Rough figures, taken from calculations and perturbed at random.

The approximate r2SCAN value of the migration barrier (in all three dimensions) for Co(i) diffusion in rhombohedral lanthanum aluminate (charge state 0, unpaired electrons: 1) is about 0.82 eV.
Within approximate r2SCAN, the migration barrier (in all three dimensions) for Zr(i) diffusion in zinc-blende gallium antimonide (charge state +2, unpaired electrons: 2) (remark: If the spin changes on the way, to 0 unpaired electrons, the barrier in r2SCAN could be as low as 1.59 eV) comes to 2.1 eV.
Approximate r2SCAN puts the migration barrier (in all three dimensions) for S migration by the vacancy mechanism in BN (P63/mmc, hexagonal, on N's site, paired with a vacancy of N, charge +2) (remark: The guest and the vacancy have formal charges of one sign, so they may repel, and be kept together only by the definition; At the highest saddle the closed shell isn't the lowest electronic state) at 4.89 eV.
The predicted migration barrier (in all three dimensions) for H migration by the interstitial mechanism in ZnTe (F-43m, zinc-blende, charge +1), using approximate HSE06, is about 0.43 eV.
Approximate r2SCAN migration barrier (within the (0 0 1) plane) for As(i) diffusion in bulk 2H-tungsten diselenide (charge state 0, unpaired electrons: 1): 0.45 eV.
Evaluating the migration barrier (in all three dimensions) for N migration by the vacancy mechanism in Y2O3 (Ia-3, bixbyite, on O's site, paired with a vacancy of O, charge +1) with approximate HSE06 gives about 1.38 eV.
In the approximate r2SCAN description of O migration by the vacancy mechanism in Si (Fd-3m, diamond-cubic, on Si's site, paired with a vacancy of Si, charge 0, unpaired electrons: 2) (remark: If the spin changes on the way, to 0 unpaired electrons, the barrier in r2SCAN could be as low as 1.97 eV; If the spin changes on the way, to 0 unpaired electrons, the barrier in HSE06 could be as low as 2.16 eV; In r2SCAN, in the smaller cell, this record's own spin lies at only 1.89 eV at the highest saddle of the path with 0 unpaired electrons), the migration barrier (in all three dimensions) is about 2.67 eV.
Entry for Mg(i) diffusion in zinc-blende ZnS (charge state +2): approximate r2SCAN migration barrier (in all three dimensions) = about 0.7 eV.
For diffusion of the C(O)-v(O) complex in corundum alumina (charge state 0), the approximate HSE06 migration barrier (in all three dimensions) is 2.46 eV.
The entry for Cl migration by the interstitial mechanism in ZrO2 (P21/c, monoclinic, charge +1) (remark: The r2SCAN search in 96 sites also met a path whose top is at only about 1.2 eV) records the approximate HSE06 migration barrier (within the (1 0 0) plane) as about 1.5 eV.
The migration barrier (along [1 0 1]) that approximate HSE06 assigns to Mo(i) diffusion in monoclinic zirconia (charge state +2, unpaired electrons: 2) (remark: In HSE06 the form with 0 unpaired electrons is 0.13 eV lower, and its own barrier is 3.35 eV) is 2.26 eV.
If you need the migration barrier (in all three dimensions) for N(i) diffusion in hcp titanium, approximate r2SCAN gives 2.93 eV.
